# Properties predicted by machine learning

[an ML model of a dielectric-dependent hybrid with spin–orbit coupling] Ba₀.₅Sr₀.₅ZrO₃/CaHf₀.₅Sn₀.₅O₃ heterojunction on SrZrO₃(001) (remark: this method failed a lab check): conduction band discontinuity ΔEc (positive if higher in CaHf₀.₅Sn₀.₅O₃) = 0.76 eV
[ML-r2SCAN] BaMo₄Sb₁₂ (Im3̄): bulk elastic modulus = 81 GPa